Estimates for ideal, clean interfaces

Calculations on V(110)/ZrW2(110) with ML-estimated r2SCAN+rVV10 yield a work of separation per unit area of 5.11 J m-2.
Calculations on Ti6Ge5(010)/AuZn(110) with ML-estimated r2SCAN+rVV10 yield a work of separation per unit area of 2.52 J m-2.
Calculations on HfB2(0001)/Pt3Ge(101) with ML-estimated r2SCAN+rVV10 yield a work of separation per unit area of 5.47 J m-2.
With ML-estimated r2SCAN+rVV10, we obtain for CoGa(110)/Ti(10-10) a work of separation per unit area of 4.33 J m-2.
Calculations on P63mc InN(10-10) on P-3m1 Nd2O3(01-11) with ML-estimated r2SCAN+rVV10 yield a work of separation per unit area of 1.44 J m-2.
With ML-estimated r2SCAN+rVV10, we obtain for NdHg(100)/NbP(001) a work of separation per unit area of 3.14 J m-2.
Calculations on LaSn3(110)/CoSi2(111) with ML-estimated r2SCAN+rVV10 yield a work of separation per unit area of 1.98 J m-2.
With ML-estimated r2SCAN+rVV10, we obtain for AgBr(100)/Th2N2Te(101) a work of separation per unit area of 1.08 J m-2.
Calculations on TiSi2(010) [Fddd]/CaAgAs(10-10) with ML-estimated r2SCAN+rVV10 (remark: this method failed a lab check: work of separation) yield a work of separation per unit area of 1.96 J m-2.
With ML-estimated r2SCAN+rVV10, we obtain for I4/mmm In(001) on R-3m RbNdS2(10-11) (remark: this method failed a lab check: work of separation) a work of separation per unit area of 0.39 J m-2.
With ML-estimated r2SCAN+rVV10, we obtain for LaSe(100)/PbTe(100) (remark: this method failed a lab check: work of separation) a work of separation per unit area of 0.91 J m-2.
With ML-estimated r2SCAN+rVV10, we obtain for MnPt(101)/Ho(0001) a work of separation per unit area of 3.39 J m-2.
Calculations on ScGe(010)/VB2(10-11) with ML-estimated r2SCAN+rVV10 yield a work of separation per unit area of 2.76 J m-2.
Calculations on VIr3(100)/V2AlC(0001) with ML-estimated r2SCAN+rVV10 yield a work of separation per unit area of 6.34 J m-2.
With ML-estimated r2SCAN+rVV10, we obtain for the interface between Al(111) and Mo-terminated MoB2(0001) (rhombohedral MoB2 type) (remark: this method has passed no lab check, and failed one on pairs that react) an interface separation energy of 4.06 J m-2.
With ML-estimated r2SCAN+rVV10, we obtain for Ca(001) on ZrO2-ended BaZrO3(001) (cubic perovskite structure) (remark: this method failed a lab check: a work of adhesion's change between two substrates) an interface separation energy of 1.01 J m-2.